Approximate values from a learned model for materials that may not exist.

formula, method, remark, result
"P63/mmc Co(10-11) on P3221 SiO2(10-10), fit 2", ML-r²SCAN+rVV10, this method failed a lab check, work of separation 2.5 J/m²
diamond(110)–YB₁₂ interface, ML-DFT-r2SCAN, -, interface energy 3.5 J/m²